Machine-learning estimates, not calculations

tetragonal MnGa(001)/orthorhombic LaScO3(001) interface by ML-r2SCAN+rVV10 (remark: this method failed a lab check: work of separation) → ideal work of separation 1.73 J m⁻²